Machine-learning estimates for known or invented materials.

## Na2TaNbO6 (P4mm, tetragonal)
ML-r²SCAN results
magnitude of the piezoelectric charge constant under hydrostatic pressure: 18.91 pC/N

## In2NiSn4Ru (P4/mmm, tetragonal)
ML-r²SCAN results
minimum Drude plasma frequency over polarization directions: 4.17 eV

## HgIn4P4S (R3m)
ML-r2SCAN+rVV10 and r2SCAN results
hole effective mass including the polaron correction: 0.68 m_0

## GeCoO(MoO4) (C2/c, monoclinic), T = 300 K
ML-r2SCAN+U results
lattice thermal conductivity κL: 7.2 W m-1 K-1

## Mg3WN4 (Pmn21)
ML-r²SCAN results
maximum harvesting FOM (e31,f)²/(ε_0ε_r): 16.21 GPa

## MnNb2V4GaRu3 (P4/mmm, tetragonal)
ML-r²SCAN results
ratio of bulk to shear moduli (K/G): 2.03

## NdBi2O5 (Pbam, orthorhombic), T = 300 K
ML-r2SCAN+U results
percentage of κ_lat carried by phonon coherences: 21.8

## Co3Ni9W4O24 (Pa-3)
ML-r²SCAN results
phonon cutoff frequency: 815 cm-1